Estimated by a model fitted to DFT

polar orthorhombic HfO2 (space group Pca21), Sr substituting for Hf next to W in place of one Hf atom | ML-estimated HSE06 (remark: shallow levels aren't counted) | transition level above valence band (-6/-8): 5.96 eV
h-BN (space group P63/mmc), Sn substituting for B beside a La_B substitution | ML-predicted HSE06 (remark: shallow levels aren't counted) | energy of the +1/-1 transition below the conduction band bottom: 2.11 eV
bixbyite In2O3, Ca_In-Zn_In pair | surrogate HSE06 (remark: shallow levels aren't counted) | transition level above valence band (0/-1): 1.35 eV
diamond cubic Si, complex of Zn substituting for Si and a single Mn interstitial at nearest-neighbour separation | ML-HSE06 (remark: shallow levels aren't counted) | thermodynamic +1/0 level above the valence band: 0.43 eV
zinc-blende SiGe (space group F-43m), nearest-neighbor pair of Lu on the Ge site and B substituting for Ge, an ordered alloy | ML-HSE06 | binding energy (positive if they attract) (B_Ge(-1) + Lu_Ge(+1) → B_Ge–Lu_Ge(0)): 0.6 eV
LaAlO3 (space group R-3c), Hf_i in the +2 charge state, rhombohedral | surrogate HSE06 | long-range migration barrier: 1.76 eV
SiC, Lu_Si bound to a nearest-neighbour Si vacancy [+1], 4H | surrogate HSE06 | migration barrier: 6.32 eV
wurtzite zinc(II) oxide (space group #186), diffusion of interstitial vanadium, 1+ charge state | estimated DFT-r2SCAN | migration barrier: 1.13 eV
bulk 2H-WS2, Ta interstitial with charge +1 | estimated r2SCAN | long-range migration barrier: 1.38 eV
θ-Al$_2$O$_3$, complex of a Hf atom occupying an Al lattice site and a vanadium interstitial | ML-estimated HSE06 | binding energy (positive if they attract) (Hf_Al(0) + vanadium_i(0) → Hf_Al–vanadium_i(0)): 1.31 eV
crystalline InGaZnO4, with Ga and Zn ordered in rows, interstitial Li atom paired with an interstitial Be atom at nearest-neighbour distance | estimated HSE06 | stabilization energy of the pair in Be_i(+2) + Li_i(+1) + 2 e⁻ → Be_i–Li_i(+1): -0.5 eV
bixbyite Y2O3, 1NN complex of the Zn-on-Y substitution with Sn occupying one Y site | estimated HSE06 | binding energy of the complex formed via Sn_Y(+1) + Zn_Y(-1) → Sn_Y–Zn_Y(0): 0.59 eV
HfZrO4 (space group Pc), N_O-Ta_Zr complex, an ordered alloy | ML-estimated HSE06 | energy released by the reaction N_O(-1) + Ta_Zr(-1) → N_O–Ta_Zr(-2): 0.05 eV
cuprite Cu2O, first-neighbour pair formed by Li at an interstitial site and a single Fe interstitial | ML-estimated HSE06 (remark: shallow levels aren't counted) | charge transition level (+2/+1) below the conduction band minimum: 1.05 eV
α-quartz SiO2, one Na atom in place of a host Si atom and the As-on-Si substitution side by side | ML-estimated HSE06 | pair binding energy at total charge -1: 2.61 eV
wurtzite GaN, interstitial Be paired with interstitial vanadium | estimated hybrid DFT (HSE06) | binding energy for (Beᵢ–vanadiumᵢ)•• from Beᵢ•• + vanadiumᵢ× (energy cost of separating the pair): 0.67 eV